Learned estimates of DFT results for real and hypothetical materials (not calculations).

When Bi24Al7RhO48 (space group Cm) is calculated with ML-GGA-PBEsol, the predicted energy band gap is 0.89 eV. We ran ML-r²SCAN on KCoIr2Se8 (space group P-1) and found that its predicted energy band gap is 0.12 eV. We ran ML-r²SCAN on Ca₂CoIr₄B₄ (space group P4mm) and found that its predicted energy band gap is 0.00 eV. We ran ML-GGA-PBEsol on YPdGa (space group P6̄m2) and found that its predicted energy band gap is 0.00 eV. We ran ML-r²SCAN on Ca₂In₉Au (space group P4/mmm) and found that its predicted energy band gap is 0.00 eV. We ran ML-r²SCAN on TmRuGa3 (space group Pm-3m) (remark: 4f levels left out) and found that its predicted energy band gap is 0.00 eV. We ran ML-r²SCAN on Mo₂CoPd₆ (space group C2/m) and found that its predicted energy band gap is 0.00 eV. When ScZr₂GaB (space group P4/mmm) is calculated with ML-r²SCAN, the predicted energy band gap is 0.00 eV.